Machine-learning estimates for known or invented materials (not simulated directly):

ML-r²SCAN run on tetragonal AgGaSnSiP4 [No. 82] finished: mean lattice thermal conductivity with one isotope of each element at 300 K by the Boltzmann equation in r2SCAN = 9.9 W/(m K)
ML-r²SCAN run on triclinic UTe2O9 [No. 2] (remark: without LO-TO splitting) finished: highest zone-center phonon frequency = 889 cm-1
ML-HSE run on monoclinic Pb2US4Br [No. 12] finished: estimated band gap = 2.05 eV
ML-r²SCAN run on orthorhombic Mn3Al5 [No. 65] finished: bulk modulus = 99 GPa